Estimates from a network trained on simulations for materials that may not exist:

monolayer TiS3 on Ir(100) by ML-r2SCAN+rVV10 -> unrelaxed work of separation W_sep 3.09 J m⁻²
cubic niobium nitride (100) contact on tin selenide (100) (Pnma) by ML-r2SCAN+rVV10 with HSE06 band edges (remark: this method failed a lab check) -> n-type Schottky barrier height -0.15 eV
orthorhombic Cu2SnTe3(010) contact on hexagonal molybdenum ditelluride (0001) by ML-r2SCAN+rVV10 with HSE06 band edges (remark: this method failed a lab check) -> n-type Schottky barrier height 0.59 eV
amorphous Si27Ge11Te54Se8 by ML-DFT-r2SCAN (remark: a learned potential made the glass) -> total dielectric constant (electronic + ionic) 11.5
Zr12ZnCoO2 (space group Cm) by ML-DFT-r2SCAN -> shear modulus G 52 GPa
Ba2MgZr3Mn6Cu6Rh6 (space group P-4m2) by ML-DFT-PBEsol -> shear modulus G 36.0 GPa
Sc3Pd5In (space group P6_3/mcm), (0001)-oriented surface by ML-DFT-r2SCAN -> vacuum work function 4.12 eV
β-YF3-structured yttrium fluoride (010) with an iridium(111) overlayer by ML-r2SCAN+rVV10 with HSE06 band edges -> n-type Schottky barrier height 4.54 eV
Cu2Al2O5 (space group C2/c) by ML-DFT-r2SCAN -> shear modulus G 69 GPa
MgCu2Ge2 (space group I4/mmm), (103)-oriented surface by ML-r2SCAN+rVV10 -> vacuum work function 4.51 eV
LiCaSb (space group P63/mmc) by ML-r2SCAN+rVV10 -> electron effective mass m* 0.48 mₑ
CoAl2O4 (space group P3m1), (10-13)-oriented surface, from the bulk band edges by ML-r2SCAN+U -> E_vac − E_VBM 5.69 eV